Estimated by a model fitted to DFT

| Crystal | System | Theory | Remark | Result |
|---|---|---|---|---|
| alpha-Al2O3 | In_Al-Mg_Al pair | ML-predicted HSE06 | shallow levels aren't counted | transition level below conduction band (-1/-3) 0.01 eV |
| hafnon, HfSiO4 | Ti_Hf-N_i pair | ML-predicted HSE06 | shallow levels aren't counted | distance of the -3/-4 level below the conduction band 0.11 eV |